tetragonal Fr3Pb2F7 (#139) was studied in ML-r2SCAN shifted to the HSE06 gap + SOC, where its RI at 589 nm (polarization ⊥ c) equals 1.7.
Within ML-r2SCAN shifted to the HSE06 gap, tetragonal SrNaTeF (#129) is found to have a RI at 589 nm (polarization ⊥ c) of 2.2.
tetragonal Zn2CdS6 (#140) was studied in ML-r2SCAN+rVV10 shifted to the HSE06 gap, where its RI at 589 nm (polarization ⊥ c) equals 2.6.
MgCdTeSe (R3m) was studied in ML-r2SCAN+rVV10 shifted to the HSE06 gap, where its RI at 589 nm (polarization ⊥ c) equals 2.6.